According to ML-DFT-r2SCAN, an Al3Sr/a-Al2O3 stack (remark: a learned potential made the glass; this method failed a lab check) has a Φm,eff of 3.36 eV. According to ML-DFT-r2SCAN, a crystalline Nb3YC4/a-ZrO2 stack (remark: a learned potential made the glass; this method failed a lab check) has a Φm,eff of 3.84 eV.